A fitted model's guesses:

[ML-HSE06 + spin-orbit coupling] GaSb/In0.125Al0.875As0.125Sb0.875 heterojunction on CdSe(110) (remark: this method failed a lab check): conduction band lineup (second layer measured from the first layer) = 0.36 eV
[ML-r²SCAN] Ti4NbZn3 (P4/mmm): predicted Eg = 0.00 eV
[ML-r2SCAN+rVV10] PdBi2/ML GeS: unrelaxed work of separation W_sep = 0.40 J/m^2
[ML-r²SCAN] ZrB2 contact to AlP (001): interfacial energy = 1.64 J/m^2
[ML-HSE06 + spin-orbit coupling] MgSe0.875Te0.125/Al0.25Ga0.75As0.25P0.75 on GaAs(001) (remark: this method failed a lab check): conduction band lineup (second layer measured from the first layer) = -0.20 eV
[ML-r²SCAN] NaBaP3O9·3H2O (P-1): r2SCAN high-frequency relative permittivity = 2.34
[an ML model of a dielectric-dependent hybrid + spin-orbit coupling] NaNbO3/Ba0.5Ca0.5HfO3 on GdScO3(001) (remark: this method failed a lab check): conduction band lineup (second layer measured from the first layer) = 2.37 eV
[ML-r²SCAN] Sc2Nb3InO12 (Cm): shear modulus = 62 GPa
[ML-r²SCAN] crystalline ReW on amorphous HfO2 (remark: a learned potential made the glass; this method failed a lab check): metal gate effective work function = 4.22 eV
[ML-r2SCAN+rVV10] Zn (0001)/HfO2 (110) (polar orthorhombic hafnia structure) interface (remark: this method failed a lab check): work of separation W_sep = 0.99 J/m^2
[ML-r2SCAN+U] GdCu6O8Cl (P-6m2): predicted Eg = 0.00 eV
[ML-r2SCAN with HSE06's shift] glassy Ti–Si–Ge–O (24.3 at.% Ti, 5 at.% Si, 4 at.% Ge and 66.7 at.% O) (remark: a learned potential made the glass; this method failed a lab check): predicted Tauc bandgap Eg = 4.19 eV
[ML-r2SCAN+rVV10] amorphous In89Mg11 oxide (remark: a learned potential made the glass): gravimetric density = 6.60 g/cc
[ML-r2SCAN+rVV10 with HSE06 band edges] Mg(0001) on BeAl2O4(100) (olivine structure): Schottky barrier to the conduction band = 3.92 eV
[ML-r2SCAN, quasi-harmonic to first order] CoCu (P4/nmm): mean linear thermal expansion coefficient at 300 K from r2SCAN = 12.9 ppm/K
[ML-r²SCAN] crystalline Hf3MoC4/a-Al2O3 interface, with 2 interfacial O atoms per nm² (remark: a learned potential made the glass; this method failed a lab check): metal gate effective work function = 4.23 eV
[ML-r2SCAN+rVV10] glassy ZrBH (atomic ratio Zr:B:H = 53:28:19, 2.359 g/cc) (remark: a learned potential made the glass): formation energy = -0.27 eV per atom
[ML-r2SCAN and r2SCAN+rVV10] MgZnBeS3 (Pca2_1): low-frequency dielectric constant = 7.6
[ML-r2SCAN+D3] glassy AsSe (atomic ratio As:Se = 59:41) (remark: a learned potential made the glass): formation energy = 0.03 eV per atom
[ML-r²SCAN] Zn8Ge4Si4P15N (P1), (1 2 -1) surface: surface energy γ = 0.94 J/m^2
[ML-r²SCAN] titanium (Ti) (P6_3/mmc), isolated La impurity: enthalpy of solution from the pure element = 1.86 eV
[ML-r2SCAN+rVV10] glassy Ba–Li–Hf–O (27.7 at.% Ba, 19.3 at.% Li, 5.2 at.% Hf and 47.8 at.% O) (remark: a learned potential made the glass): gravimetric density = 5.36 g/cc
[ML-r2SCAN+rVV10] Bi (0001)/ZrO2 (001) (baddeleyite structure) interface (remark: this method failed a lab check): work of separation W_sep = 0.41 J/m^2
[ML-r2SCAN with HSE06 band edges] ScZn contact to Ge (111) (remark: this method failed a lab check): Schottky barrier to the conduction band = 0.34 eV
[ML-r²SCAN] TaB contact to GaN (000-1): interfacial energy = 1.79 J/m^2
[ML-r2SCAN+rVV10] tetragonal BAsO4 (100) grown on monoclinic MoO2 (10-1) (remark: this method failed a lab check): work of separation W_sep = 1.69 J/m^2
[ML-r²SCAN] largely disordered Zr3Ni/a-Al2O3 interface (remark: a learned potential made the glass; this method failed a lab check): metal gate effective work function = 3.60 eV
[ML-r2SCAN+rVV10 with HSE06 band edges] Pb (111)/Zr-terminated SrZrO3 (101) (orthorhombic perovskite structure) interface: Schottky barrier to the conduction band = 1.97 eV
[ML-r²SCAN] amorphous SiO2/HfO2 with an oxide layer of 75% Zr and 25% Ca (remark: a learned potential made the glass; this method failed a lab check; the HfO2 is largely crystalline): shift in threshold voltage = -0.299 V
[ML-r2SCAN+U] NaCoTaO4 (P3): hole mass = 9.9 mₑ
[ML-r2SCAN+rVV10] MoSi2 (110)/ML GaTe: unrelaxed work of separation W_sep = 0.81 J/m^2
[ML-r2SCAN+rVV10] hexagonal NbB2 (0001) grown on fcc Rh (111) (remark: this method failed a lab check): work of separation W_sep = 6.02 J/m^2